{"compound": "AlPtAgO4", "space_group": "Imma", "method": "ML-HSE06 hybrid DFT", "estimated least direct gap with spin-orbit coupling [eV]": 2.71}
{"compound": "SnPbCs2F6", "space_group": "R3", "method": "ML-HSE06 hybrid DFT", "estimated least direct gap with spin-orbit coupling [eV]": 4.11}
{"compound": "Ra8Sb5I", "space_group": "I-4", "method": "ML-r²SCAN+rVV10", "estimated least direct gap with spin-orbit coupling [eV]": 1.02}
{"compound": "Ga3Sr2Te6O16F5", "space_group": "P4/mbm", "method": "ML-r2SCAN meta-GGA", "estimated least direct gap with spin-orbit coupling [eV]": 4.01}
{"compound": "TaAg3F8", "space_group": "P1", "method": "ML-r²SCAN+rVV10", "estimated least direct gap with spin-orbit coupling [eV]": 2.38}
{"compound": "zirconium nitride chloride", "space_group": "Pmmn", "method": "ML-r²SCAN+rVV10", "estimated least direct gap with spin-orbit coupling [eV]": 2.36}
{"compound": "Sn2Ga3AuS8", "space_group": "R3m", "method": "ML-HSE06 hybrid DFT", "estimated least direct gap with spin-orbit coupling [eV]": 0.85}
{"compound": "RbSr2PaO5", "space_group": "P4/m", "method": "ML-HSE06 hybrid DFT", "estimated least direct gap with spin-orbit coupling [eV]": 4.94}
{"compound": "KNaTlAgHCl5", "space_group": "C2/c", "method": "ML-r²SCAN+rVV10", "estimated least direct gap with spin-orbit coupling [eV]": 2.51}
{"compound": "CsTl2IF2", "space_group": "P21/m", "method": "ML-HSE06 hybrid DFT", "estimated least direct gap with spin-orbit coupling [eV]": 3.59}
{"compound": "Bi2Au2Na3Rb", "space_group": "Pm", "method": "ML-r²SCAN+rVV10", "estimated least direct gap with spin-orbit coupling [eV]": 0.53}
{"compound": "ScAuBaSe3", "space_group": "P21/m", "method": "ML-r2SCAN meta-GGA", "estimated least direct gap with spin-orbit coupling [eV]": 0.33}
{"compound": "BaCaTe2", "space_group": "P6322", "method": "ML-HSE06 hybrid DFT", "estimated least direct gap with spin-orbit coupling [eV]": 2.30}
{"compound": "Sb7O5F11", "space_group": "C2", "method": "ML-r2SCAN meta-GGA", "estimated least direct gap with spin-orbit coupling [eV]": 4.26}
{"compound": "AlBiCaS4", "space_group": "P21/m", "method": "ML-r²SCAN+rVV10", "estimated least direct gap with spin-orbit coupling [eV]": 1.71}
{"compound": "Tl6Si4SeO19", "space_group": "Cc", "method": "ML-HSE06 hybrid DFT", "estimated least direct gap with spin-orbit coupling [eV]": 2.44}
{"compound": "Bi2Rb6K6Sb4O15", "space_group": "P-4m2", "method": "ML-HSE06 hybrid DFT", "estimated least direct gap with spin-orbit coupling [eV]": 2.14}
{"compound": "PbSrAg2Br6", "space_group": "P21/c", "method": "ML-r²SCAN+rVV10", "estimated least direct gap with spin-orbit coupling [eV]": 2.75}
{"compound": "TaSr3RbS6", "space_group": "R-3c", "method": "ML-HSE06 hybrid DFT", "estimated least direct gap with spin-orbit coupling [eV]": 2.27}
{"compound": "SnBa2Te2S2", "space_group": "P21/m", "method": "ML-HSE06 hybrid DFT", "estimated least direct gap with spin-orbit coupling [eV]": 1.49}
{"compound": "K6FBr5", "space_group": "C2/m", "method": "ML-HSE06 hybrid DFT", "estimated least direct gap with spin-orbit coupling [eV]": 5.63}
{"compound": "sodium tetrafluoroaurate", "space_group": "I4/mcm", "method": "ML-r2SCAN meta-GGA", "estimated least direct gap with spin-orbit coupling [eV]": 2.58}
{"compound": "CuYLi2I6", "space_group": "Pmn21", "method": "ML-r²SCAN+rVV10", "estimated least direct gap with spin-orbit coupling [eV]": 2.33}
{"compound": "SiGe3As2Se5", "space_group": "P-1", "method": "ML-HSE06 hybrid DFT", "estimated least direct gap with spin-orbit coupling [eV]": 1.61}